Machine-learning estimates, not calculations

1. P-6m2 WN(10-12) on F-43m TmNiSb(100): estimated r2SCAN+rVV10 (remark: this method failed a lab check: work of separation) work of separation 3.25 J/m²
2. Au(111) on top of YCuO2(10-10): estimated r2SCAN+rVV10 (remark: this method failed a lab check: work of separation) work of separation 1.03 J/m²
3. Cmcm ZrGe2(021) on R-3 BiI3(01-12): estimated r2SCAN+rVV10 (remark: this method failed a lab check: work of separation) work of separation 0.5 J/m²
4. HfTe3(001) on top of V(110): estimated r2SCAN+rVV10 work of separation 2.32 J/m²
5. SrSn(010) on top of NbSe3(001): estimated r2SCAN+rVV10 work of separation 1.13 J/m²
6. Sc(0001)/Zr-terminated Zr2SnC(0001) interface: estimated r2SCAN+rVV10 (remark: this method has passed no lab check, and failed one on pairs that react) work of separation 3.03 J/m²
7. Au(100) on top of ZnF2(100): estimated r2SCAN+rVV10 (remark: this method failed a lab check: work of separation) work of separation 0.44 J/m²
8. AgIn5Se8(001) on top of NdOCl(001): estimated r2SCAN+rVV10 work of separation 0.35 J/m²
9. CoAl(110) on Zr-ended ZrB2(0001) (aluminium diboride structure): estimated r2SCAN+rVV10 (remark: this method has passed no lab check, and failed one on pairs that react) work of separation 4.47 J/m²
10. SrTl(100) on top of Ag3Sn(100): estimated r2SCAN+rVV10 work of separation 1.59 J/m²
11. KLaS2(0001) on top of polar orthorhombic ZrO2(100): estimated r2SCAN+rVV10 work of separation 0.29 J/m²
12. I-42m V3S(110) on Pm-3m MgAg(110): estimated r2SCAN+rVV10 work of separation 2.01 J/m²
13. P4/mmm FeNi(100) on Pbcn CaB2O4(001): estimated r2SCAN+rVV10 (remark: this method failed a lab check: work of separation) work of separation 0.61 J/m²
14. YbHg(111) on top of SrS(100): estimated r2SCAN+rVV10 (remark: this method failed a lab check: work of separation) work of separation 0.83 J/m²
15. P-3m1 Co2AlSi2(0001) on C2/m Gd3BiO3(20-1): estimated r2SCAN+rVV10 (remark: this method failed a lab check: work of separation) work of separation 2.12 J/m²
16. Tl(0001) on top of Ni3Si(111): estimated r2SCAN+rVV10 work of separation 1.95 J/m²